A fitted model's guesses.

| Crystal | Symmetry | Functional | Remark | Result |
|---|---|---|---|---|
| film of tetragonal Sn(100) on orthorhombic Ca3GeO(121) | - | ML-r2SCAN+rVV10 | this method failed a lab check | separation work 1.24 J/m^2 |
| Sn2Ge3O8 | C2/m, #12 | ML-r²SCAN | - | mh* 0.86 m_0 |